Crystal; Symmetry; System; Theory; Remark; Result
interface of β-La0.5Sc0.25Ga1.25O3 with β-(Al0.25Ga0.75)2O3, pseudomorphic on β-Al0.75Ga1.25O3(001); -; -; an ML model of a dielectric-dependent hybrid+SOC; this method failed a lab check; band offset CBM(β-Al0.5Ga1.5O3) − CBM(β-La0.5Sc0.25Ga1.25O3) -0.24 eV
Si/Si0.15625Ge0.84375 on Si(001); -; -; ML-HSE06+SOC; this method failed a lab check; band offset VBM(Si) − VBM(Si0.15625Ge0.84375) -0.88 eV
intermetallic LaHg2Bi; P4/mmm; -; ML-r2SCAN+rVV10; -; intraband plasma frequency 5.58 eV
RbYTe2 (rubidium yttrium telluride); Cmce; -; ML-GW (G0W0 from r2SCAN); -; predicted VBM–CBM gap 2.67 eV
Sr4Bi2O (strontium bismuth oxide); I4/mmm; bismuth on the oxygen site; ML-DD-RSH-CAM; further charges may be stable; transition level ε(0/1-) measured from the VBM 1.23 eV
ScNpO3 (scandium neptunium oxide); Pnma; oxygen-site nitrogen; ML-r2SCAN with HSE06 band edges; further charges may be stable; transition level ε(0/1-) measured from the VBM 0.77 eV
palladium ditelluride/bismuth telluride monolayer junction; -; -; ML-r2SCAN+rVV10 with HSE06 band edges; this method failed a lab check; n-type Schottky barrier height -0.37 eV
SrCaIrNbO6(311) surface; F-43m; -; ML-r2SCAN+rVV10; -; surface energy 1.82 J/m²